Machine-learning estimates, not calculations

Q: What does ML-r2SCAN+rVV10 give for hexagonal Pt2B(10-10)/SiO2(101) (P41212) (remark: this method failed a lab check: work of separation)?
A: The separation work is 2.3 J m-2.